Approximate values: calculated results with some random noise added.

For PbZrO₃(001) on a ZnGa₂O₄(100) substrate, the work of separation W_sep expected from approximate r2SCAN+rVV10 is 2.0 J m⁻².
The approximate r2SCAN+rVV10 functional places the work of separation W_sep for Fd-3m Ge(110) on Cmcm BaCu4S3(011) at about 1.1 J m⁻².
As for NbGa₃(112) on a NdN(100) substrate (remark: this method failed a lab check: work of separation), the work of separation W_sep with approximate r2SCAN+rVV10 comes out at about 1.63 J m⁻².
Density functional theory with approximate r2SCAN+rVV10 puts the work of separation W_sep for hexagonal YSi₂(10-11) on a HfMo₂(100) substrate at 4.26 J m⁻².
The approximate r2SCAN+rVV10 work of separation W_sep for P63/mmc Pt2Si3(10-10) on I4/mmm Pt2Si(100) is 2.6 J m⁻².
In this work, the work of separation W_sep for Ra(110) on a tetragonal GeO₂(100) substrate (remark: this method failed a lab check: work of separation) at the approximate r2SCAN+rVV10 level is about 2.86 J m⁻².
This section concerns P21/c PrCuS2(001) on P21/c La2SiO5(10-1), whose work of separation W_sep in approximate r2SCAN+rVV10 is about 1.14 J m⁻².
The table lists the approximate r2SCAN+rVV10 work of separation W_sep for KAuO₂(001) on a Ba₃As₂O₈(01-15) substrate as about 0.5 J m⁻².
In approximate r2SCAN+rVV10, the work of separation W_sep associated with Ag(001) on YTaO4(−111) (M′-fergusonite structure) (remark: this method failed a lab check: a work of adhesion's change between two substrates) is 0.70 J m⁻².
The approximate r2SCAN+rVV10 result for the work of separation W_sep of MgAg(110) on a CdTe(110) substrate (remark: this method failed a lab check: work of separation) is 1.0 J m⁻².
Using approximate r2SCAN+rVV10, we find that the work of separation W_sep for Ti(0001) in contact with Ta-terminated ε-Fe2N-type Ta₂N(10−11) (remark: this method failed its lab check) is about 5.1 J m⁻².
The approximate r2SCAN+rVV10 result for the work of separation W_sep of Os(0001) in contact with Ta-terminated TaN(0001) (tungsten carbide type) is about 6.9 J m⁻².
